Rh5Zn4In [P321] by ML-r²SCAN → plasma frequency 5.77 eV
Hf2Zr2Hg2C3 [P-3m1] by ML-r²SCAN → plasma frequency 3.61 eV
Mo2Co2Pd2ZnIn [P-4m2] by ML-r²SCAN → plasma frequency 2.97 eV
Ba2NiIn4Ga3 [P-4m2] by ML-r²SCAN → plasma frequency 3.87 eV
Pd4Mg [I4/m] by ML-r2SCAN, from the Fermi surface → mean plasma frequency 3.94 eV
Hg2Ag7ZnSb2 [Cmmm] by ML-r²SCAN → plasma frequency 5.36 eV
CaPd4As2 [P4_2/mnm] by ML-r²SCAN → plasma energy in r2SCAN 3.69 eV
CaIr5Ga7 [Imm2] by ML-r²SCAN → plasma frequency 3.13 eV